- ordered Al2.5Ga1.5Zn5Ir in No. 3: ML-r2SCAN predicted electronic band gap 0.00 eV